Fm-3m HfN(100) on P42/mnm SnO2(101) was studied in ML-r2SCAN+rVV10 (remark: this method failed a lab check), where its work of separation equals 3.80 J/m².
Within ML-r2SCAN+rVV10, a MnSb(10-11)/bcc W(110) stack, coincidence cell 3 (remark: this method failed a lab check) is found to have a work of separation of 3.15 J/m².
Within ML-r2SCAN+rVV10, a RuSb₂(101)/Sr₃SiO₅(110) stack (remark: this method failed a lab check) is found to have a work of separation of 0.91 J/m².
F-43m ZnS(110) on C2/m MgV2O6(001) was studied in ML-r2SCAN+rVV10 (remark: this method failed a lab check), where its work of separation equals 0.44 J/m².
P63/mmc TaS2(0001) on P6422 TaSi2(10-11) was studied in ML-r2SCAN+rVV10 (remark: this method failed a lab check), where its work of separation equals 1.23 J/m².
Within ML-r2SCAN+rVV10, a Pd₅B₂(100)/Lu₂O₃(100) stack (remark: this method failed a lab check) is found to have a work of separation of 1.77 J/m².
an YCrO₃(100)/MgPdF₆(01-12) stack was studied in ML-r2SCAN+rVV10 (remark: this method failed a lab check), where its work of separation equals 1.98 J/m².
Within ML-r2SCAN+rVV10, Fm-3m LaS(100) on C2/m Nb2Se(001) (remark: this method failed a lab check) is found to have a work of separation of 1.15 J/m².
a Rb₃AuO(110)/Sr₂Nb₂O₇(010) stack was studied in ML-r2SCAN+rVV10 (remark: this method failed a lab check), where its work of separation equals 0.60 J/m².
an AgBr(100)/NiAl(110) stack was studied in ML-r2SCAN+rVV10 (remark: this method failed a lab check), where its work of separation equals 1.04 J/m².
Within ML-r2SCAN+rVV10, a Xe(111)/CuBSe₂(110) stack (remark: this method failed a lab check) is found to have a work of separation of 0.14 J/m².
Within ML-r2SCAN+rVV10, I41/amd Sn(100) on P63/mmc Zr(0001) (remark: this method failed a lab check) is found to have a work of separation of 2.89 J/m².
a Ni₃Sn₄(001)/MgSe₂(100) stack was studied in ML-r2SCAN+rVV10 (remark: this method failed a lab check), where its work of separation equals 0.97 J/m².
Within ML-r2SCAN+rVV10, a hexagonal BN(0001)/CuAlTe₂(110) stack (remark: this method failed a lab check) is found to have a work of separation of 0.23 J/m².
P63mc GaN(10-10) on P2/c MgWO4(010), fit 2 was studied in ML-r2SCAN+rVV10 (remark: this method failed a lab check), where its work of separation equals 1.14 J/m².
Within ML-r2SCAN+rVV10, a TeO₂(101)/LaCd(110) stack (remark: this method failed a lab check) is found to have a work of separation of 3.21 J/m².
Within ML-r2SCAN+rVV10, F-43m GaP(110) on R-3m B6P(10-11) (remark: this method failed a lab check) is found to have a work of separation of 2.58 J/m².
a Cs₂PtC₂(10-10)/tetragonal BaTiO₃(100) stack was studied in ML-r2SCAN+rVV10 (remark: this method failed a lab check), where its work of separation equals 0.61 J/m².
Within ML-r2SCAN+rVV10, a PtSe₂(0001)/NbAs₂(001) stack, coincidence cell 4 (remark: this method failed a lab check) is found to have a work of separation of 1.46 J/m².
an AlTi₄N₃(0001)/NbAu₂(11-20) stack was studied in ML-r2SCAN+rVV10 (remark: this method failed a lab check), where its work of separation equals 5.00 J/m².
Within ML-r2SCAN+rVV10, a GeSe(100)/InGaO₃(0001) stack (remark: this method failed a lab check) is found to have a work of separation of 0.55 J/m².
a CoGa₃(001)/CuAlSe₂(110) stack was studied in ML-r2SCAN+rVV10 (remark: this method failed a lab check), where its work of separation equals 1.26 J/m².
a SrSn(111)/rhombohedral LaAlO₃(11-20) stack was studied in ML-r2SCAN+rVV10 (remark: this method failed a lab check), where its work of separation equals 1.00 J/m².
Within ML-r2SCAN+rVV10, a PbSe(100)/InGaSb₂(100) [zincblende (110)] stack (remark: this method failed a lab check) is found to have a work of separation of 0.45 J/m².
a Ta₅B₆(010)/MgSiN₂(010) stack was studied in ML-r2SCAN+rVV10 (remark: this method failed a lab check), where its work of separation equals 2.75 J/m².
Within ML-r2SCAN+rVV10, a Bi₂O₂Se(103)/Sc₂Se₃(001) stack (remark: this method failed a lab check) is found to have a work of separation of 0.94 J/m².
a cubic CdSe(110)/YN(100) stack was studied in ML-r2SCAN+rVV10 (remark: this method failed a lab check), where its work of separation equals 0.64 J/m².
Within ML-r2SCAN+rVV10, a Rb₂O(111)/trigonal Pr₂O₃(01-11) stack, coincidence cell 3 (remark: this method failed a lab check) is found to have a work of separation of 0.34 J/m².
a Hf₂S(0001)/Y₂BiO₂(103) stack was studied in ML-r2SCAN+rVV10 (remark: this method failed a lab check), where its work of separation equals 2.52 J/m².
a GeAsSe(001)/MoO₃(100) stack was studied in ML-r2SCAN+rVV10 (remark: this method failed a lab check), where its work of separation equals 0.19 J/m².
a TaSe₃(10-1)/ZnGa₂O₄(100) stack was studied in ML-r2SCAN+rVV10 (remark: this method failed a lab check), where its work of separation equals 0.72 J/m².
a CaPtO₃(011)/CuInSe₂(110) stack was studied in ML-r2SCAN+rVV10 (remark: this method failed a lab check), where its work of separation equals 1.37 J/m².